None of the values below was calculated or measured; each is a machine-learned estimate of what the named method would yield. Some random noise has been added.

System: a S-for-O substitution next to Ag in an interstitial position in corundum (Al2O3); functional: estimated HSE06; binding energy (neutral pair from neutral constituents, positive means attraction): about 0.2 eV.
Turning to Zn_Al–Br_N in aluminum nitride, the estimated HSE06 binding energy (positive if they attract) (between neutral defects) amounts to 5.7 eV.
The complex binding energy (energy released on pairing) for neutral defects obtained with estimated HSE06 for a complex of a palladium-on-zirconium substitution and hydrogen at an interstitial site (Pd_Zr–H_i) in baddeleyite (zirconium oxide) is 5.0 eV.
For the pair binding energy (neutral charge states, negative if unbound) of substitutional rhenium on the Mo site and one phosphorus atom in place of a host S atom side by side in single-layer molybdenum disulfide, estimated HSE06 yields 0.8 eV.
The estimated HSE06 number for the pairing energy for neutral defects (energy released on pairing) of a Ru–Au defect pair (Ru<sub>i</sub>–Au<sub>i</sub>) in cubic BAs (F-43m) is about 1.73 eV.
Result for an antimony vacancy adjacent to a titanium-for-gallium substitution in GaSb-I, estimated HSE06 level, pairing energy for neutral defects (isolated defects minus complex): 1.9 eV.
We report the estimated HSE06 binding energy of the complex for neutral pair from neutral constituents (positive = bound) for interstitial Ta next to interstitial Zr in wurtzite AlN (P63mc) as 1.4 eV.
For P replacing O adjacent to interstitial vanadium in cuprite (Cu₂O), estimated HSE06 gives the pair binding energy (> 0 is attractive) for neutral defects as 1.4 eV.
Evaluating the E_bind for neutral defects (isolated defects minus complex) for a vacancy of Zn next to C on S's site in zinc-blende ZnS (F-43m) with estimated HSE06 gives about 1.7 eV.
The table lists the estimated HSE06 binding energy (positive if they attract) (between neutral defects) for O-site As adjacent to O-site N in rhombohedral lanthanum aluminum oxide (R-3c) as 0.9 eV.
The estimated HSE06 result for the binding energy of a pair of adjacent defects in single-layer tungsten diselenide comprising the gold-on-W substitution and hafnium substituting for W (remark: all defects neutral) is 0.80 eV.
Based on estimated HSE06, the binding energy for a complex of a single cobalt adatom and substitutional nickel on the Mo site at nearest-neighbour separation in single-layer molybdenum disulfide (remark: all defects neutral) is estimated at about 3.2 eV.
Q: What is the estimated HSE06 binding energy (positive if they attract) (between neutral defects) for a Cl–Mn defect pair (Clᵢ–Mnᵢ) in tetragonal SrTiO₃? A: about 3.41 eV.
The entry for a missing N atom neighboring a Sb substitutional on Al in wurtzite aluminum nitride records the estimated HSE06 binding energy of the complex (neutral pair from neutral constituents, positive means attraction) as 2.3 eV.
